formula	theory	remark	estimated band gap (tail states excluded) [eV]
amorphous Ge$_{13}$Si$_{23}$Te$_{64}$ (at.%)	ML-hybrid DFT (HSE06)	a learned potential made the glass	1.6